1. TiN (110)–ML Sb$_{2}$Te$_{3}$ interface: ML-r2SCAN+rVV10 with HSE06 band edges (remark: this method failed a lab check) electron injection barrier -0.36 eV
2. amorphous Al42Si27Mo19La12 oxide: ML-r2SCAN+rVV10 (remark: a learned potential made the glass) density 3.83 g/cc
3. amorphous Zr84Se16 oxide: ML-r2SCAN+rVV10 (remark: a learned potential made the glass) Young modulus 120 GPa
4. amorphous HfO$_{2}$–Al$_{2}$O$_{3}$–SiO$_{2}$ (62.7 mol% HfO$_{2}$, 20.5 mol% Al$_{2}$O$_{3}$, 16.9 mol% SiO$_{2}$): ML-r2SCAN+rVV10 (remark: a learned potential made the glass) density 6.68 g/cc
5. Ca$_{4}$YScN$_{4}$ (space group R3m, #160): ML-r²SCAN predicted E$_{gap}$ 0.00 eV
6. TiNbWIr (space group F$\bar{4}$3m, #216): ML-r²SCAN predicted E$_{gap}$ 0.00 eV
7. CaPt$_{6}$B$_{2}$ (space group P6/mmm, #191): ML-r²SCAN predicted E$_{gap}$ 0.00 eV
8. In8Ga3Sn4 (space group P3): ML-r²SCAN predicted E$_{gap}$ 0.00 eV
9. MgB2 on ZnS(001): ML-r2SCAN with HSE06 band edges (remark: this method failed a lab check) electron injection barrier 0.87 eV
10. CaGa2Te4 (space group I-4): ML-r²SCAN (remark: without LO-TO splitting) highest Γ-point phonon frequency 221 1/cm
11. amorphous S65Al22Sr13 oxynitride with 26% N: ML-r2SCAN with HSE06's shift (remark: a learned potential made the glass; this method failed a lab check) predicted Tauc optical gap 5.13 eV
12. (031)-oriented RbCuS surface (space group Pnma, #62): ML-r²SCAN valence band maximum below the vacuum level 3.52 eV
13. β-Al0.75In0.5Ga0.75O3/β-Ga2O3 on β-Al0.25In0.5Ga1.25O3(−201): an ML model of a dielectric-dependent hybrid + SOC (remark: this method failed a lab check) conduction band offset E$_{c}$(second layer) − E$_{c}$(first layer) -0.39 eV
14. ZnGeP2 (space group I-42d), neutral Zn vacancy, Zn-rich: ML-r²SCAN formation energy 3.24 eV
15. (103)-oriented Nd$_{2}$InFeNiSb$_{5}$ surface (space group I4/mmm, #139): ML-r²SCAN vacuum work function 4.11 eV
16. BaSrBiSbO$_{6}$ (space group R3, #146): ML-r2SCAN+rVV10 formation energy from the elements -2.30 eV per atom